Machine-learning estimates, not calculations

Formula & Symmetry & Case & Theory & Remark & Result \\
\hline
beta-Ga2O3 & C2/m & In on Ga's site next to interstitial Mn & ML-estimated hybrid DFT (HSE06) & shallow levels aren't counted & (1+/0) level relative to the valence band maximum 3.53 eV \\
C & Fd-3m & Ge on C's site next to interstitial Be & ML-estimated hybrid DFT (HSE06) & - & E_b (Ge_C^0 + Be_i^1+ → (Ge_C–Be_i)^1+, isolated defects minus complex) -0.12 eV \\
diamond cubic Si & Fd-3m, #227 & lithium–silicon complex (Li_i–Si_i) & ML-estimated hybrid DFT (HSE06) & - & E_b (Li_i^1+ + Si_i^0 → (Li_i–Si_i)^1+, isolated defects minus complex) 0.66 eV \\
rocksalt MgO & - & calcium–vacancy complex (CaMg–VO) & surrogate hybrid DFT (HSE06) & - & E_b (Ca_Mg^0 + V_O^2+ → (Ca_Mg–V_O)^2+, isolated defects minus complex) 0.12 eV \\
bixbyite Y2O3 & - & vacancy–sodium complex (V_O–Na_i) & estimated hybrid DFT (HSE06) & - & E_b (neutral pair from neutral constituents, isolated defects minus complex) 1.01 eV \\
rutile GeO2 & - & aluminum–calcium complex (AlGe–CaGe) & ML-estimated hybrid DFT (HSE06) & shallow levels aren't counted & (1+/0) level relative to the valence band maximum 0.42 eV \\
quartz (SiO2) & P3221, #154 & scandium–vacancy complex (ScSi–VSi) & estimated hybrid DFT (HSE06) & shallow levels aren't counted & (3-/5-) level's depth below the conduction band minimum 1.51 eV \\
anatase TiO2 & I41/amd & Ga on O's site next to interstitial Ni & ML-predicted hybrid DFT (HSE06) & - & E_b (Ga_O^0 + Ni_i^1+ → (Ga_O–Ni_i)^1+, isolated defects minus complex) 0.52 eV \\
θ-Al2O3 & - & arsenic–hafnium complex (AsO–HfAl) & ML-predicted hybrid DFT (HSE06) & shallow levels aren't counted & (3+/2+) level relative to the valence band maximum 0.78 eV \\
4H-SiC & P63mc & Cl on C's site next to Pt on Si's site & ML-estimated hybrid DFT (HSE06) & - & E_b (Cl_C^1+ + Pt_Si^1- → (Cl_C–Pt_Si)^0, isolated defects minus complex) 3.41 eV \\
zinc-blende SiGe & F-43m & C on Ge's site next to C on Si's site, an ordered alloy & ML-hybrid DFT (HSE06) & - & E_b (C_Ge^0 + C_Si^0 + 2 e⁻ → (C_Ge–C_Si)^2-, isolated defects minus complex) -0.39 eV \\
TaC & Fm-3m, #225 & V_C-mediated Ni_C diffusion, rock-salt & ML-DFT (r2SCAN) & - & migration barrier 4.12 eV \\
zincblende ZnS & F-43m, #216 & beryllium–vacancy complex (BeZn–VZn) & ML-predicted hybrid DFT (HSE06) & shallow levels aren't counted & acceptor ionization energy (0/1-) 0.9 eV \\
cubic CeO2 & - & barium–titanium complex (BaCe–TiCe) & ML-predicted hybrid DFT (HSE06) & shallow levels aren't counted & acceptor ionization energy (0/1-) 1.18 eV \\
WSe2 & P63/mmc, #194 & interstitial phosphorus (P_i) diffusion, bulk 2H, q=-1 & ML-DFT (r2SCAN) & - & migration barrier 1.27 eV \\
InGaZnO4 & P2/m, #10 & rhenium–oxygen complex (Re_Ga–O_i), an ordered alloy & surrogate hybrid DFT (HSE06) & - & E_b (Re_Ga^4+ + O_i^0 → (Re_Ga–O_i)^4+, isolated defects minus complex) 0.2 eV \\